CsPt9AgGeSb2(120) surface (Amm2) / ML-RPBE / RPBE adsorption energy of H -0.56 eV
Mg3Fe in contact with amorphous HfO2 / ML-r2SCAN (remark: a learned potential made the glass) / ideal work of separation with unrelaxed surfaces 1.80 J m-2
P21/m NbSe3(001) on Fm-3m BaTe(100) / ML-r2SCAN+rVV10 with HSE06 band edges (remark: this method failed a lab check) / Schottky barrier Φ_n 1.65 eV
amorphous As17Sb57Se26 / ML-r2SCAN (remark: a learned potential made the glass) / low-frequency dielectric constant 37.1